Machine-learning estimates, not calculations

When sulfur diffusing interstitially in zinc-blende InP (2- charge state) is calculated with surrogate DFT-r2SCAN, the migration barrier is 1.12 eV.
When migration of the Br_O–V_O pair in rutile SnO₂ (1+ charge state) is calculated with ML-estimated DFT-HSE06, the migration barrier is 3.2 eV.
We ran ML-predicted DFT-r2SCAN on platinum diffusing interstitially in zinc-blende ZnS (2+ charge state) and found that its migration barrier is 0.83 eV.
We ran ML-predicted DFT-r2SCAN on ruthenium diffusing interstitially in garnet Y₃Al₅O₁₂ (2+ charge state) and found that its migration barrier is 1.43 eV.